# Estimates from a network trained on simulations for known or invented materials (not simulated directly)

When Cl3O6Pr3W [P63/m, hexagonal] is calculated with ML-DFT (r2SCAN), the shear modulus is 56 GPa.

We ran ML-DFT (r2SCAN) on TmNi2Ge2 [I4/mmm] and found that its bulk modulus is 134 GPa.

We ran ML-r2SCAN+U+rVV10 on GaTiO2 [Cmcm] and found that its estimated band gap is 0.0 eV.

We ran ML-r2SCAN, quasi-harmonic to first order on Ni6Ge3Te8O4 [C2/c] and found that its mean linear thermal expansion at 300 K by r2SCAN is 12 10⁻⁶/K.

When AgAuBaMnSiZn [P2/m, monoclinic] is calculated with ML-DFT (r2SCAN), the plasma frequency is 2.9 eV.

When Be16FeGa4Ni3 [P-43m, cubic] is calculated with ML-DFT (r2SCAN), the resistivity at 300 K is 26 μΩ cm.

We ran an ML model of a learned potential on a-Si0.6La0.3Ti0.1Ox and found that its density is 3.7 g/cm³.

We ran ML-r2SCAN on a learned potential's paths on vacancy-mediated nitrogen self-diffusion in NS2Sc6 [P21/c, monoclinic] (path: the easiest) and found that its migration barrier is 2.8 eV.

When the interface of Ba0.5Sr0.5ZrO3 with Sr0.5Pb0.5SnO3 on a (001) LaScO3 substrate is calculated with an ML model of a dielectric-dependent hybrid with spin–orbit coupling (remark: this method failed a lab check), the electron barrier from the first layer into the second is -1.4 eV.

We ran ML-HSE06 with spin–orbit coupling on the interface of SiGe (50% Ge) with SiGe (75% Ge) on a (110) Ge substrate (remark: this method failed a lab check) and found that its electron barrier from the first layer into the second is 0.1 eV.

We ran ML-r2SCAN+rVV10 on Ge2Se6Te [P42/m, tetragonal] (remark: without LO-TO splitting) and found that its highest zone-center phonon is 303 cm-1.

We ran ML-DFT (r2SCAN) on AlCa2Co7Ga6V [Cmmm, orthorhombic] and found that its estimated band gap is 0.0 eV.

When Ga3N4Y [Pmn21, orthorhombic] is calculated with ML-hybrid DFT (HSE06), the estimated band gap is 2.9 eV.

When Ag2S3SnTeZn [Ima2, orthorhombic] is calculated with ML-r2SCAN+rVV10, the shear modulus is 15 GPa.

We ran ML-DFT (r2SCAN) on GaInS6Zn3 [Cm, monoclinic] and found that its hole mass is 1.1 m_e.

When the interface of InGaAs (56.25% In) with In0.5625Al0.4375As0.625P0.375 on a (001) InP substrate is calculated with ML-HSE06 with spin–orbit coupling (remark: this method failed a lab check), the electron barrier from the first layer into the second is 0.6 eV.

When a-In0.61Sr0.3Ge0.09Ox is calculated with ML-r2SCAN+rVV10 (remark: a learned potential made the glass), the density is 5.9 g/cm³.

When Ga2Th [R3c, rhombohedral] is calculated with ML-r2SCAN+rVV10, the formation energy is -0.7 eV/atom.

When the point defect Ge(P) in CdGeP2 (cadmium germanium phosphide) [Pna21, orthorhombic] is calculated with ML-DD-RSH-CAM (remark: further charges may be stable), the transition level above valence band (0/-1) is 0.7 eV.

We ran ML-hybrid DFT (HSE06) on Co2PScSn [I4mm, tetragonal] and found that its estimated band gap is 0.0 eV.

When an orthorhombic FeP2 (001)/tetragonal AlGaAs2 (100) [zincblende (110)] junction, fit 2 is calculated with ML-r2SCAN+rVV10 with HSE06 band edges, the valence offset (film less substrate) is -0.2 eV.

We ran ML-DFT (r2SCAN) on CuInNiPt [P4mm, tetragonal] and found that its estimated band gap is 0.0 eV.

We ran ML-r2SCAN+rVV10 with HSE06 band edges on the interface between Re (0001) and LaGaO3 (120) (orthorhombic perovskite structure) and found that its electron barrier is 2.3 eV.

We ran ML-hybrid DFT (HSE06) on O6SbY3 [R-3, rhombohedral] and found that its estimated band gap is 3.1 eV.